Neural-network predictions.

Compound & Space group & System & Functional & Result \\
\hline
GeSi2Te5 & P-1 & temperature: 300 & ML-r2SCAN & isotope-pure κ_ph at T = 300 K, averaged over directions (BTE, r2SCAN) 1.02 W/(m K) \\
trigonal CuCrCaLiO4 & P-3m1 & 300 K & ML-r2SCAN & lattice thermal conductivity without isotope scattering 8.3 W/(m K) \\
tetragonal ZnMgCa4F12 & P42/mnm & 300 K & ML-r2SCAN+U & lattice thermal conductivity without isotope scattering 3.4 W/(m K) \\
monoclinic Ga2Na3Ba3As3Se11 & Pm & 300 K & ML-r2SCAN & lattice thermal conductivity without isotope scattering 0.42 W/(m K) \\
triclinic TcCoTi15BaS34 & P-1 & temperature: 300 & ML-r2SCAN & isotope-pure κ_ph at T = 300 K, averaged over directions (BTE, r2SCAN) 1.97 W/(m K) \\
triclinic Hg8Cd4Te6Se3S3 & P-1 & - & ML-r2SCAN+rVV10 & isotope-pure κ_ph at T = 300 K, averaged over directions (BTE, r2SCAN) 0.34 W/(m K) \\
Ba3Th3In2BiP9 & P21/c & - & ML-r2SCAN+rVV10 & isotope-pure κ_ph at T = 300 K, averaged over directions (BTE, r2SCAN) 2.04 W/(m K) \\
rhombohedral TiLi8O6 & R-3 & 300 K & ML-r2SCAN & lattice thermal conductivity without isotope scattering 5.2 W/(m K) \\